Estimated by a model fitted to DFT

{"compound": "baddeleyite-type HfO2", "system": "single F atom replacing O adjacent to La substituting for Hf", "method": "ML-estimated HSE06", "neutral binding energy [eV]": 5.35}